Estimated by a model fitted to DFT

C54 TiSi2, substitutional Ag on the Si sublattice diffusing with a Si vacancy by surrogate r2SCAN -> rate-limiting migration barrier 1.34 eV
monoclinic HfO2 (space group P21/c), complex of yttrium substituting for hafnium and a V_Hf vacancy by estimated HSE06 -> binding energy (Fermi level at the host's own trapped hole's level) 0.16 eV
HfZrO4 (space group Pc), In on Zr's site next to La on Zr's site, an ordered alloy by ML-predicted HSE06 (remark: shallow levels aren't counted) -> depth of the +1/0 level below the CBM 5.02 eV
diamond (C), extra Ni atom between lattice sites directly beside the Se_C substitutional defect by estimated HSE06 -> binding energy (positive if they attract) (Se_C(0) + Ni_i(-1) → Se_C–Ni_i(-1)) 2.08 eV
rock-salt MgO, Nb on Mg's site next to Re on Mg's site by ML-predicted HSE06 (remark: shallow levels aren't counted) -> +5/+4 thermodynamic level (from VBM) 1.74 eV
hexagonal GeO2, Se replacing an O atom next to interstitial H by ML-HSE06 -> binding energy (positive if they attract) (Se_O(+2) + H_i(+1) → Se_O–H_i(+3)) -1.04 eV
bixbyite In2O3 (space group Ia-3), C_In-N_O pair by estimated HSE06 (remark: shallow levels aren't counted) -> ε(+3/+2) − E_V 1.71 eV
β-Ga2O3, interstitially diffusing I in the -1 charge state by ML-predicted HSE06 -> energy barrier for diffusion (excluding formation) 0.79 eV
diamond-cubic Ge, Bi substituting for Ge immediately neighbouring an extra Na atom between lattice sites by ML-estimated HSE06 (remark: shallow levels aren't counted) -> transition level above valence band (+2/0) 0.58 eV
α-Al2O3 (space group R-3c), one Zn atom in place of a host Al atom and Ga at a site normally held by O side by side by ML-estimated HSE06 -> binding energy of the +2 complex 2.25 eV
B4 ZnO, interstitial N immediately neighbouring the Ca_Zn substitutional defect by surrogate HSE06 (remark: shallow levels aren't counted) -> E(0/-1) − E_VBM 1.79 eV
rutile TiO2 (space group P42/mnm), nearest-neighbor pair of a H interstitial and an In_Ti substitution by surrogate HSE06 (remark: shallow levels aren't counted) -> transition level above valence band (+1/0) 0.28 eV